Estimates, from a fitted model

# ML-estimated direct bandgap [eV]; ML-estimated high-frequency dielectric constant; ML-estimated highest Γ-point phonon frequency [cm⁻¹]; ML-estimated thermal conductivity [W/(m K)]; ML-estimated shear modulus [GPa]
ZrNF 3.6 5.2 678 6.5 80
C0.97N0.03 3.0 5.9 1691 187 130
AlTeMoIr 0.8 16.4 345 6.7 53
TaPSe4 1.3 9.9 454 1.93 16
La3As0.25Sb0.75Se5Br2 2.2 6.8 239 0.58 20
Fe2.792Sc0.2O4 1.6 6.2 662 6.3 63
La3CuGaS7 2.7 6.0 412 1.13 31
Ge0.21Sn0.79O 2.5 6.4 609 2.93 28
Ge0.6Sn0.4S 1.4 11.5 320 0.99 21
Dy2Ba2PbS7 2.5 6.2 340 0.79 28
NiAl2S4 1.8 6.0 517 4.49 30
K2RhN2 1.1 5.9 978 3.56 18
Ba2Ga4SiGeC4 1.7 8.9 895 3.27 60
AlI2 [R3c, #161] 3.5 4.13 419 1.42 4.9
Mn0.4437Ni0.0493Fe2.473O4 [Fd-3m, #227] 1.7 5.7 660 6.8 59
Ga1.77Fe0.23O3 4.0 3.83 768 6.5 78